Neural-network predictions for materials that may not exist (not first-principles results).

Within ML-GW (G0W0@r²SCAN), BaBiO$_3$ (barium bismuth oxide) (R3) is found to have a predicted band gap of 3.07 eV.
Within ML-r²SCAN, Mg$_3$Ga$_4$Ge$_2$ (magnesium gallium germanide) (C2/m) is found to have a shear modulus of 17.8 GPa.
Within ML-HSE06, Li2Ag4Te3 (P3m1) is found to have a predicted band gap of 0.65 eV.
Within ML-HSE06+D3, Rb$_2$GeAs$_2$ (P222$_1$) is found to have a formation energy of -0.46 eV/atom.
S-site As (As$_{\mathrm{S}}$) in RaS$_3$ (radium sulfide) (P-42$_1$m) was studied in ML-HSE06 (remark: further charges may be stable), where its transition level above valence band (+1/0) equals 0.41 eV.
a-Ti$_{0.5}$Ta$_{0.35}$Nb$_{0.15}$O$_{2.25}$ was studied in ML-r²SCAN with HSE06's shift (remark: a learned potential made the glass; this method failed a lab check), where its predicted Tauc gap equals 4.17 eV.
Within ML-r²SCAN+rVV10, CsScZnSe3 (Cmcm) is found to have an electron effective mass of 0.96 m_e.
Within ML-HSE06, antisite P on the In sublattice (P$_{\mathrm{In}}$) in InBP$_2$ (I-42d) (remark: further charges may be stable) is found to have a transition level above valence band (+1/0) of 1.04 eV.
Te$_3$CrO$_{12}$ (P-1) was studied in ML-r²SCAN+D4, where its formation energy equals -1.10 eV/atom.
Within ML-GGA-PBEsol, Mg4Rh5Ga (P4/mmm) is found to have a formation energy of -0.49 eV/atom.
Within ML-r²SCAN+rVV10, ordered Cd$_{0.2}$Zn$_{0.8}$S (112) (Imm2) is found to have an ionization potential of 6.34 eV.
Within ML-GGA-PBEsol, Sr$_5$PaIn$_6$Rh$_2$Au$_3$ (P-1) is found to have a bulk modulus of 56 GPa.
HfGeO4 (P21/c) was studied in ML-PBE0, where its static dielectric constant equals 21.1.
Within ML-r²SCAN+rVV10, Rb$_3$ScU$_6$Ga$_{11}$Te$_{22}$ (R-3m) is found to have a predicted band gap of 0.00 eV.
Cs$_2$Cd(NO$_3$)$_2$Cl$_2$ (I4$_1$/amd) was studied in ML-r²SCAN, where its static dielectric constant equals 6.6.
Within ML-r²SCAN, a-In$_{0.51}$Sn$_{0.27}$Zn$_{0.18}$Si$_{0.04}$O$_{1.56}$ (remark: a learned potential made the glass) is found to have a static dielectric constant of 15.1.
the interface of In$_{0.625}$Ga$_{0.375}$P with In$_{0.75}$Al$_{0.25}$P, pseudomorphic on GaP(001) was studied in ML-HSE06 + spin-orbit coupling (remark: this method failed a lab check), where its hole barrier from the first layer into the second equals 0.09 eV.
Within ML-r²SCAN+U+rVV10, Mg2GdCl6 (P-31m) is found to have a bulk modulus of 27.3 GPa.
A (102) slab of Ti$_2$NbSi (titanium niobium silicide) (P4/mmm) was studied in ML-r²SCAN, where its work function equals 4.35 eV.
Within ML-r²SCAN+rVV10 with HSE06 band edges, cubic ZrN(100) on a Ruddlesden-Popper Ba$_2$ZrS$_4$(001) substrate (remark: this method failed a lab check) is found to have an electron barrier of -0.72 eV.
Within ML-r²SCAN, a (112) slab of Li$_3$Ir intermetallic (Pmmm) is found to have a work function of 3.11 eV.
Within ML-r²SCAN, Cu2As on CdSe(0001) is found to have an interface energy of 0.34 J/m².
Within ML-r²SCANh, Na$_2$ScHfN$_3$ (sodium scandium hafnium nitride) (R3m) is found to have a predicted band gap of 2.05 eV.
ordered Ta$_{1.2}$Nb$_{0.8}$Mo$_{0.6}$W$_{0.4}$C$_4$ (Immm) was studied in ML-GGA-PBEsol, where its resistivity at 300 K equals 33.1 μΩ cm.
Sc(0001) bonded to CaF$_2$(111) was studied in ML-r²SCAN+rVV10 with HSE06 band edges, where its electron barrier equals 1.99 eV.
TiCoSn4 (I4/mcm) was studied in ML-r²SCAN, where its plasma frequency equals 2.92 eV.
Hf$_8$AlInPPtC$_4$ (P-1) was studied in ML-r²SCAN, where its bulk modulus equals 161 GPa.
Within ML-r²SCAN+rVV10, a-Se$_{0.77}$Te$_{0.2}$Si$_{0.03}$ (remark: a learned potential made the glass) is found to have a formation energy of 0.07 eV/atom.
Within ML-r²SCAN, K$_3$IrF$_6$ (potassium iridium fluoride) (P2$_1$/c) is found to have an electron effective mass of 6.4 m_e.
SrSi$_2$O$_5$ (Pnma) was studied in ML-r²SCAN (remark: without LO-TO splitting), where its highest zone-center phonon equals 1184 cm-1.
Within ML-r²SCAN, a (010) slab of La$_2$MgPdO$_6$ (lanthanum magnesium palladium oxide) (P2$_1$/c) is found to have a surface energy of 1.54 J/m2.
CaPd$_3$Be$_2$ intermetallic (P6/mmm) was studied in ML-r²SCAN, where its predicted band gap equals 0.00 eV.